Rough figures, taken from calculations and perturbed at random

silicon, Bi_Si-Zn_Si pair | approximate HSE06 | stabilization energy of the pair in Bi_Si(+1) + Zn_Si(-2) → Bi_Si–Zn_Si(-1): 1.46 eV
CuAu-I ordered InGaAs2 (space group P-4m2), single In vacancy directly beside the Be-on-Ga substitution, an ordered alloy | approximate HSE06 (remark: Be_Ga–v_In can rearrange into a lower defect; v_In can rearrange into a lower defect) | binding energy (positive if they attract) (Be_Ga(-1) + v_In(-1) → Be_Ga–v_In(-2)): -0.06 eV
ZB InP, Mg-on-In substitution with a single P vacancy as its nearest neighbour | approximate HSE06 | binding energy (Fermi level at mid-gap): 0.35 eV
beta-Ga2O3 (space group C2/m), complex of an Al_Ga substitution and Cl substituting for O | approximate HSE06 | stabilization energy of the pair in Al_Ga(0) + Cl_O(+1) → Al_Ga–Cl_O(+1): -0.1 eV